Learned estimates of DFT results for real and hypothetical materials (not calculations)

We ran ML-r2SCAN+rVV10 on amorphous Nb64Ge32Ba4 oxide (remark: a learned potential made the glass) and found that its modulus of elasticity in tension is 59 GPa.
When Cu2B2Te3O (#31) is calculated with ML-HSEsol (remark: without LO-TO splitting), the top zone-centre optical mode is 984 cm^-1.
When Ta5As4 on Si(001) is calculated with ML-r²SCAN, the interfacial energy σ is 1.28 J/m².
We ran ML-r²SCAN on the (331) surface of Ge3N4 (Fd-3m) (from the bulk band edges) and found that its ionization potential (IP) is 6.46 eV.
When La6CN2F3 (#12) is calculated with ML-r²SCAN, the incompressibility is 93 GPa.
We ran ML-r2SCAN+rVV10 on CoPt(100) on top of MgCu2(111) (remark: this method failed a lab check) and found that its work of interfacial separation is 4.10 J/m².
When the interface of InAs1−xPx (x = 0.625) with InxGa1−xAs (x = 0.3125), (001) orientation, at the in-plane lattice constant of InAs0.5625P0.4375 is calculated with ML-HSE06 with spin–orbit coupling (remark: this method failed a lab check), the valence band offset Ev(InAs0.375P0.625) − Ev(In0.3125Ga0.6875As) is -0.39 eV.
We ran ML-r2SCAN+rVV10 on FeAl6(111) on top of Ni2B(211) (remark: this method failed a lab check) and found that its work of interfacial separation is 3.83 J/m².
We ran ML-r2SCAN+rVV10 on melt-quenched amorphous Ta2O5-WO3-HfO2 (molar ratio 26.6:43:30.4) (remark: a learned potential made the glass) and found that its modulus of elasticity in tension is 66 GPa.
When C2H5O5P (#19) is calculated with ML-r2SCAN+rVV10, the electron effective mass is 8.0 m_e.
When Ba2Pr4Al2Zn3S14 (P-1) is calculated with ML-r²SCAN, the electron effective mass is 1.10 m_e.
When Nb on Hf's site in Hf3ZrO8 (P1) is calculated with ML-HSE (remark: further charges may be stable), the acceptor level (0/-) above Ev is 4.22 eV.
We ran ML-r²SCAN on Ga2LiO2(230) (#62) and found that its surface energy is 0.71 J/m².
When PtNi14CoTh16N32 (I4/m) is calculated with ML-r²SCAN, the predicted electronic band gap is 0.00 eV.
When Os3Lu on a-SiO2 is calculated with ML-r²SCAN (remark: a learned potential made the glass), the work of separation W_sep without relaxation is 1.90 J/m².
When SrBi6V4O20 (P-1) is calculated with ML-r²SCAN, the formation energy is -2.11 eV atom⁻¹.
When AgTl2NaTe2 (#72) is calculated with ML-r2SCAN+rVV10, the mh* is 0.56 m_e.
We ran ML-r²SCAN on Cr4MgLiSe8 (#216) and found that its incompressibility is 64 GPa.
We ran ML-GGA-PBEsol on Zr11S3O3 (#129) and found that its incompressibility is 140 GPa.
When the point defect N_O in Rb2Bi2Se3O9F2 (#8) is calculated with ML-r2SCAN with HSE06 band edges (remark: further charges may be stable), the acceptor level (0/-) above Ev is 1.48 eV.
When Zr3Ni2Ge3Pt (#25) is calculated with ML-r²SCAN, the incompressibility is 163 GPa.
When RbY(SeO4)2 (P-3m1) is calculated with ML-r²SCAN, the static dielectric constant κ is 7.1.
We ran ML-r²SCAN on Cu2ZrSe (#141) and found that its intraband plasma frequency is 3.21 eV.
When SnGeSi2 (#24) is calculated with ML-r²SCAN, the formation energy is 0.10 eV atom⁻¹.
When H in the Al matrix (T = 900 K) is calculated with ML-r²SCAN, the ΔG_seg (bulk → GB) is -0.18 eV.
When the (010) surface of LaAuS2 (Pbcm) (from the bulk band edges) is calculated with ML-r2SCAN+rVV10, the ionization potential (IP) is 5.87 eV.
When amorphous Co58Te42 oxide is calculated with ML-r2SCAN+rVV10 (remark: a learned potential made the glass), the modulus of elasticity in tension is 61 GPa.
When Al5IrBa(001) (#123) is calculated with an ML model of the study of adsorption in HSE06+D4 (starting from r2SCAN+rVV10's structures), the hydrogen adsorption energy E_ads at the HSE06-D4 level is -0.54 eV.
We ran ML-r2SCAN+rVV10 on Sn2Ba3Cs2Sb2S10 (#12) and found that its electron effective mass is 0.74 m_e.
We ran ML-HSE on Cd4Be11Co2SnS18 (P3m1) and found that its predicted electronic band gap is 1.32 eV.
When PdW2Sc8 (#44) is calculated with ML-r²SCAN, the formation energy is -0.09 eV atom⁻¹.
We ran ML-r2SCAN+D3 on amorphous Si27Te26Se47 (remark: a learned potential made the glass) and found that its ΔEf is -0.22 eV atom⁻¹.